Estimated by a model fitted to DFT

{"formula": "Pd(001) bonded to TiSi2(111) (C54 structure)", "xc": "ML-estimated r²SCAN+rVV10", "remark": "this method has passed no lab check, and failed one on pairs that react", "ideal work of separation (W_sep) [J/m²]": 4.32}
{"formula": "Fm-3m Au(111) on P42/mnm IrO2(100)", "xc": "ML-estimated r²SCAN+rVV10", "separation work [J/m²]": 1.52}
{"formula": "Ga2S3(010) with a TaC(100) overlayer", "xc": "ML-estimated r²SCAN+rVV10", "remark": "this method failed a lab check: work of separation", "separation work [J/m²]": 0.79}
{"formula": "P6/mmm La10Si8O3(10-10) on Fm-3m Al(111)", "xc": "ML-estimated r²SCAN+rVV10", "separation work [J/m²]": 1.72}
{"formula": "As2S3(010) with a LaOF(100) overlayer", "xc": "ML-estimated r²SCAN+rVV10", "separation work [J/m²]": 0.69}
{"formula": "NaCl(100) with a NiSb(0001) overlayer", "xc": "ML-estimated r²SCAN+rVV10", "remark": "this method failed a lab check: work of separation", "separation work [J/m²]": 0.68}
{"formula": "TiRu(110) with a Sc2C(0001) overlayer", "xc": "ML-estimated r²SCAN+rVV10", "separation work [J/m²]": 3.58}
{"formula": "CrO2(101) with a Ta2AlC(0001) overlayer", "xc": "ML-estimated r²SCAN+rVV10", "separation work [J/m²]": 4.34}
{"formula": "P6422 TaSi2(10-10) on Fm-3m LaSb(100)", "xc": "ML-estimated r²SCAN+rVV10", "separation work [J/m²]": 1.75}
{"formula": "P42/mnm MoO2(001) on P213 RuSi(100)", "xc": "ML-estimated r²SCAN+rVV10", "remark": "this method failed a lab check: work of separation", "separation work [J/m²]": 2.61}
{"formula": "I4/m Ti5Te4(110) on Fm-3m Cu(110)", "xc": "ML-estimated r²SCAN+rVV10", "separation work [J/m²]": 1.52}
{"formula": "NbAs(001) with a PtSe2(0001) overlayer", "xc": "ML-estimated r²SCAN+rVV10", "separation work [J/m²]": 2.29}